Output of a DFT surrogate for possibly hypothetical materials

| formula | space group | method | B0 [GPa] |
|---|---|---|---|
| orthorhombic EuV₂O₆(IO₃) | No. 57 | ML-DFT-r2SCAN | 60 |